According to ML-r²SCAN+U, Mg2Nb2MoO8 in C2/c has an effective mass of holes of 5 m_e. According to ML-r²SCAN+rVV10, Ba3Sr6Sb4Se5S10 in R3m has an effective mass of holes of 1.4 m_e. According to ML-r²SCAN+rVV10, Rb2CeCu2Se4 in C2/m has an effective mass of holes of 1.4 m_e. According to ML-r²SCAN+U, Cu2CdTe3O8Cl2 in Cm has an effective mass of holes of 7 m_e. At the ML-r²SCAN level, Y3ScO6 in Ibca shows an effective mass of holes of 4 m_e. According to ML-r²SCAN, Sc16Ge15MoO56 in R-3m has an effective mass of holes of 18 m_e. At the ML-r²SCAN+rVV10 level, CsYMgCl6 in P312 shows an effective mass of holes of 8 m_e. According to ML-r²SCAN+rVV10, Cr2Se2ICl in Pmm2 has an effective mass of holes of 0.5 m_e. At the ML-r²SCAN level, Ca3ScGaO6 in R3m shows an effective mass of holes of 2.4 m_e. According to ML-r²SCAN+U, Rb3Na2FeMo6O12 in P6_3/mmc has an effective mass of holes of 5 m_e. At the ML-r²SCAN level, Ba3AlN3 in P6_3/m shows an effective mass of holes of 1.5 m_e. At the ML-r²SCAN+rVV10 level, Rb4Li3Ga3Cu2As6 in R-3 shows an effective mass of holes of 0.6 m_e. According to ML-r²SCAN, Sr7CaRh2O12 in R32 has an effective mass of holes of 3.2 m_e. At the ML-r²SCAN+U level, CoPa2SnO8 in Cmmm shows an effective mass of holes of 6 m_e. At the ML-r²SCAN level, TiGeN2 in Pna2_1 shows an effective mass of holes of 0.9 m_e. According to ML-r²SCAN+U, BaCr2RuO6 in Cmcm has an effective mass of holes of 4 m_e. At the ML-HSE06 with spin-orbit coupling where it matters, averaged at 300 K, over all directions level, Ag3BiS3 in R-3 shows an average effective mass of holes with the HSE06 hybrid functional of 0.9 m_e. According to ML-r²SCAN+rVV10, K2OsO2F4 in I4/mmm has an effective mass of holes of 10 m_e. At the ML-r²SCAN+rVV10 level, Cs3Y3NpSe8 in R-3m shows an effective mass of holes of 3 m_e. At the ML-HSE06 with spin-orbit coupling where it matters, averaged at 300 K level, BiCu3S3 in P212121 (carriers: both) shows an average effective mass of holes with the HSE06 hybrid functional of 1.2 m_e. At the ML-r²SCAN+rVV10 level, Y2In4S9 in P2_1/m shows an effective mass of holes of 1.7 m_e. At the ML-r²SCAN+rVV10 level, potassium trichlorostannate in Pnma shows an effective mass of holes of 1.2 m_e. At the ML-r²SCAN level, K7Li6UFe7Se6O14 in R3m shows an effective mass of holes of 3.2 m_e. At the ML-r²SCAN level, Fr2ZrTe3O12 in R-3m shows an effective mass of holes of 3.0 m_e. According to ML-r²SCAN, Ca2InAlO5 in Imma has an effective mass of holes of 1.0 m_e. According to ML-r²SCAN+rVV10, BaYAgTe3 in P-1 has an effective mass of holes of 0.5 m_e. At the ML-r²SCAN level, C14H8Br2N2O2Re in P-1 shows an effective mass of holes of 15 m_e. According to ML-r²SCAN, Li2CePN in I4/mcm has an effective mass of holes of 0.6 m_e. At the ML-r²SCAN+rVV10 level, C28H24HgN2O2P2 in P-1 shows an effective mass of holes of 11 m_e. According to ML-r²SCAN+rVV10, Zr3IBr7 in P3m1 has an effective mass of holes of 4 m_e. According to ML-r²SCAN+U, CuSr14NiO16 in P4/mmm has an effective mass of holes of 3 m_e. According to ML-r²SCAN, Ce7ZrTi4O24 in P-31m has an effective mass of holes of 1.8 m_e.